Neural-network predictions for known or invented materials (not simulated directly)

When Pnma GdAlO3(110) on P42/nmc HfO2(100) is calculated with ML-r²SCAN+rVV10 (remark: this method failed a lab check), the work of separation is 2.53 J m⁻².

When MgI₂·2H₂O [C2/m, monoclinic] is calculated with ML-r²SCAN+rVV10, the hole effective mass is 1.12 m_0.